At the ML-r²SCANh level, YCu3Al2O6 [C2/m] (remark: without LO-TO splitting) shows a top optical phonon of 786 cm⁻¹.

According to ML-r2SCAN, SnZn3O5 [Pbcm] (remark: without LO-TO splitting) has a top optical phonon of 688 cm⁻¹.

At the ML-r2SCAN level, Sc4Mn3SiAuC3 [P-6m2] (remark: without LO-TO splitting) shows a top optical phonon of 633 cm⁻¹.

According to ML-r2SCAN, ZnCa3SN2 [P4/mmm] (remark: without LO-TO splitting) has a top optical phonon of 691 cm⁻¹.